These calculated values have been blurred a little, so none is exact

Calculations on a pair made of N substituting for O and In substituting for Hf in monoclinic hafnium(IV) oxide in #14 with approximate HSE yield an E$_{bind}$ (energy cost of separating the pair) for In$_{Hf}^{0}$ + N$_{O}^{4+}$ ⇌ (In$_{Hf}$-N$_{O}$)$^{4+}$ of 2.4 eV.
Calculations on a pair made of Si substituting for Y and Ca substituting for Y in cubic yttrium sesquioxide in #206 with approximate HSE yield an E$_{bind}$ (energy cost of separating the pair) for Ca$_{Y}^{-}$ + Si$_{Y}^{2+}$ ⇌ (Ca$_{Y}$-Si$_{Y}$)$^{+}$ of 0.78 eV.